LaSc<sub>5</sub>Rh<sub>4</sub> (P4/mmm, tetragonal) was studied in ML-r2SCAN, where its interband ε2 (3 eV) equals 9.0.
the AgPtF<sub>5</sub>(010) surface (C2/c, monoclinic) (from the bulk band edges) was studied in ML-HSE06, where its electron affinity equals 6.39 eV.
Within ML-r2SCAN+U, Ca<sub>3</sub>SnB<sub>2</sub>O<sub>10</sub> (P4/nmm, tetragonal) is found to have a hole polaron mass of 12.6 m_e.
GaScO<sub>3</sub> (Pnma, orthorhombic) was studied in ML-r2SCAN, where its electron Frohlich coupling equals 2.05.
Al(001) on B-ended Ta2B(001) (CuAl2 structure) was studied in ML-r2SCAN+rVV10, where its spacing equals 1.46 Å.
Within ML-r2SCAN+rVV10, BaMg<sub>2</sub>N<sub>2</sub> (P-3m1, trigonal) (at 300 K) is found to have a four phonon percent of heat carrying phonons scattering of 7.5.
Ta<sub>2</sub>O<sub>4</sub>(CO<sub>3</sub>) (P2/m, monoclinic) was studied in ML-r2SCAN shifted to the HSE06 gap, where its direct absorption at 589 nm equals 0.0 per μm.
Ti<sub>3</sub>Fe<sub>3</sub>Pt (R-3, rhombohedral) was studied in ML-r2SCAN, where its cohesive energy with spin-orbit coupling equals 5.05 eV/atom.
SbCdAsO<sub>6</sub> (P4<sub>2</sub>nm, tetragonal) was studied in ML-HSE06, where its predicted least direct gap equals 2.11 eV.
SrIr<sub>2</sub>Sn<sub>2</sub> (P2<sub>1</sub>/m, monoclinic) was studied in ML-r2SCAN, where its permittivity at 633 nm (ε1) equals -5.9.
Within ML-r2SCAN, MgSnGa<sub>14</sub> (Pnma, orthorhombic) is found to have a universal anisotropy index of 1.96.
BaYCuBi (F-43m) was studied in ML-r2SCAN+rVV10, where its elastic constant (C44) equals 21.7 GPa.
Within ML-r2SCAN with HSE06 band edges, La3Te4 on Si(001) (remark: this method failed a lab check) is found to have a hole barrier of 0.92 eV.
Li<sub>7</sub>H<sub>7</sub>NO<sub>3</sub>S (P-1, triclinic) was studied in ML-r2SCAN+rVV10, where its predicted gap slope with log volume equals -2.72 eV.
YPt<sub>2</sub> (P6<sub>3</sub>/mmc, hexagonal) was studied in ML-r2SCAN, where its interband ε2 (1.25 eV) equals 30.1.
the VPSe<sub>4</sub>(010) surface (Cmcm, orthorhombic) was studied in ML-r2SCAN+U, where its predicted gap at face equals 0.41 eV.
Ca<sub>2</sub>RhF<sub>7</sub> (P2<sub>1</sub>/c, monoclinic) was studied in ML-r2SCAN with spin–orbit coupling, where its valence spin splitting coefficient α equals 0.0000 eV Å.
MgMnV<sub>4</sub>Cr<sub>4</sub>Se<sub>16</sub> (P4/n, tetragonal) was studied in ML-r2SCAN, where its zero point energy equals 31.5 meV/atom.
PrPd2Ga (P-62m) was studied in ML-r2SCAN, where its reflectance (650 nm) equals 53.3 %.
Within ML-r2SCAN+rVV10 shifted to the HSE06 gap, Sn<sub>2</sub>TeS (Pmc2<sub>1</sub>, orthorhombic) is found to have a direct absorption at 589 nm of 41.2 per μm.
LiPd<sub>2</sub>Ge (Fd-3m, cubic) was studied in ML-r2SCAN, where its interband ε2 (1.25 eV) equals 5.26.
Mn<sub>2</sub>Cu (I4/mmm, tetragonal) was studied in ML-r2SCAN, where its interband ε2 (0.5 eV) equals 23.1.
AcTiPb<sub>2</sub>O<sub>5</sub> (Fmmm, orthorhombic) was studied in ML-r2SCAN+U, where its reflectance (550 nm) equals 17.3 %.
Nb<sub>4</sub>IrPt<sub>3</sub> (Pmmm, orthorhombic) was studied in ML-r2SCAN, where its interband ε2 (1.25 eV) equals 27.4.